Estimates, from a fitted model

Each compound, then its ML-estimated effective electron mass [m₀]
Sc4Cd3Ge2Se5, 0.71
Co4O3, 1.03
Al2SbP, 0.390
Cd1.45In1.1Sn0.4275Ti0.0225O4, 0.201
InP0.86Sb0.14, 0.056
GdSCl, 3.02
Bi1.94As0.06Se3, 0.145